Neural-network predictions (not first-principles results).

When Eu2MgZn2AgB3O10 in R3 is calculated with ML-r2SCAN, the magnetic moment per atom is 0.73 Bohr magnetons per atom.